A fitted model's guesses for known or invented materials (not simulated directly):

MgBe2 (space group P6/mmm, #191), Be vacancy diffusion, path: the easiest
functional: ML-r2SCAN on a learned potential's paths
migration barrier: 1.05 eV